Within ML-r2SCAN+rVV10, NaSTeY [R3m] (calculated at 300 K) is found to have a lattice thermal conductivity along [001] of 1.65 W/(m K). F6MgMn [R-3] (calculated at 300 K) was studied in ML-r2SCAN+U, where its lattice thermal conductivity along [001] equals 10.3 W/(m K). AlGd3Te6 [Cmc21] (calculated at 300 K) was studied in ML-r2SCAN meta-GGA, where its lattice thermal conductivity along [001] equals 1.73 W/(m K). Within ML-r2SCAN+U, BaF8Mg2V [Cmmm] (calculated at 300 K) is found to have a lattice thermal conductivity along [001] of 3.42 W/(m K).